Approximate values from a learned model for known or invented materials (not calculations)

Calculations on the InPSb (Sb fraction 0.5625)/In0.9375Al0.0625As0.9375P0.0625 heterojunction grown on GaSb(001) with ML-HSE06 with spin–orbit coupling (remark: this method failed a lab check) yield a valence band offset (InP0.4375Sb0.5625 relative to In0.9375Al0.0625As0.9375P0.0625) of 0.4 eV.